1. I41/a CaWO4(001) on I41/a BaWO4(001): ML-r²SCAN+rVV10 with HSE06 band edges valence band offset of CaWO4 with respect to BaWO4 0.04 eV
2. monoclinic Au2SbSe(100) (Cm): ML-RPBE O adsorption energy (RPBE) 1.51 eV
3. monoclinic GaN3Zr6(301) (P21/m): ML-r2SCAN specific surface energy 1.71 J/m²
4. Mg3Te4Ge4 (P4/mmm): ML-r2SCAN plasma energy 3.52 eV
5. MgPd(110)/AgInTe2(001) interface: ML-r²SCAN+rVV10 with HSE06 band edges (remark: this method failed a lab check) Schottky barrier height for electrons 0.36 eV
6. orthorhombic NO2PaSr(120) (Pmc21): ML-r2SCAN valence band maximum below the vacuum level 3.86 eV
7. amorphous Hf73Sc20Al7 oxynitride with 22% N: ML-r²SCAN+rVV10 (remark: a learned potential made the glass) Young modulus 156 GPa
8. monoclinic CrLi2S4Zr (P2/m): ML-HSE06 predicted electronic band gap 0.00 eV
9. interface of GaSb0.5625As0.4375 with Mg0.75Cd0.25S on GaAs(110): ML-HSE06 + spin-orbit coupling (remark: this method failed a lab check) conduction band offset of Cd0.25Mg0.75S with respect to GaAs0.4375Sb0.5625 0.18 eV
10. monoclinic Fe3Ni8(010) (C2/m): ML-RPBE H adsorption energy (RPBE) -0.44 eV
11. amorphous Fe42Co35Zr23: ML-r2SCAN (remark: a learned potential made the glass) ΔE_form -0.02 eV per atom
12. monoclinic Ag2CdS3SeSi(100) (Pc), from the bulk band edges: ML-HSE06 valence band maximum below the vacuum level 6.26 eV
13. tetragonal PtSnU6 (P4/mmm): ML-r2SCAN plasma energy 2.99 eV
14. fcc Cu, dilute Si impurity: ML-r2SCAN heat of solution ΔH_sol from the pure element -0.22 eV
15. amorphous Zr66Sr34 oxide: ML-r²SCAN with HSE06's shift (remark: a learned potential made the glass; this method failed a lab check) predicted optical band gap (Tauc) 5.27 eV
16. Bi4AgTe3 (Cmmm), neutral Ag vacancy, Ag-rich: ML-r²SCAN+rVV10 formation energy -0.04 eV